Learned estimates of DFT results for possibly hypothetical materials (not simulated directly)

Compound  Symmetry  Method  66 component of the elastic stiffness tensor in Voigt notation [GPa]
CrTiSe5  P2_1/m  ML-r²SCAN+rVV10  19.6
Ba2IrPtAl4  Amm2  ML-DFT-r2SCAN  54.2
Ca3Cu2Zn4  C2/m  ML-DFT-r2SCAN  21.6
PCd2O4  C2/m  ML-DFT-r2SCAN  26.5
CaY2Ni3Al3  Amm2  ML-DFT-r2SCAN  56.8
BaBi2F8  C2/m  ML-r²SCAN+rVV10  24.7
Y2PdPt4Ga3  P-4m2  ML-DFT-r2SCAN  60.8
Na3GaV4O14  P1  ML-r²SCAN+U  23.3